crystal & space group & functional & result \\
\hline
TlGeIBr2 & Cm & ML-r2SCAN+rVV10 & hole effective mass mh* 0.137 m_0 \\
Na2Y2B2TeO10 & P21/c & ML-DFT-r2SCAN & hole effective mass mh* 14.6 m_0 \\
MgCaSiSb2Se9 & P1 & ML-r2SCAN+rVV10 & hole effective mass mh* 1.63 m_0 \\
ordered Cd0.75Mg0.25S & P-43m & ML-r2SCAN, averaged at 300 K, over all directions & direction-averaged hole mass 1.09 m_0 \\
Zn3Sc2P3N & C2/m & ML-DFT-r2SCAN & hole effective mass mh* 0.33 m_0 \\
CrS2IO8 & C2/m & ML-r2SCAN+U & hole effective mass mh* 5.5 m_0 \\
ordered Ba1.5Ca0.5Ge & Ibam & ML-DFT-r2SCAN & hole effective mass mh* 0.46 m_0 \\
cubic Cr3B7O13Br boracite & - & ML-r2SCAN+U & hole effective mass mh* 24.0 m_0 \\
Ba3Sr2CaAs2PCl3 & P-1 & ML-r2SCAN+rVV10 & hole effective mass mh* 2.71 m_0 \\
Zn5Sb2Te3Se2 & I-42m & ML-r2SCAN+rVV10 & hole effective mass mh* 0.39 m_0 \\
LuCsS2 & R-3m & ML-r2SCAN+rVV10 & hole effective mass mh* 0.89 m_0 \\
magnesium zirconate & C2 & ML-r2SCAN+rVV10, averaged at 300 K & direction-averaged hole mass 3.9 m_0 \\
P3SeBr4Cl3 & P3m1 & ML-r2SCAN+rVV10 & hole effective mass mh* 3.3 m_0 \\
TlSbWO6 & R-3 & ML-DFT-r2SCAN & hole effective mass mh* 1.15 m_0 \\
CuAgBa4O6 & Cmcm & ML-DFT-r2SCAN & hole effective mass mh* 1.46 m_0 \\
SmRbSe2 & R-3m & ML-r2SCAN+rVV10 & hole effective mass mh* 0.74 m_0 \\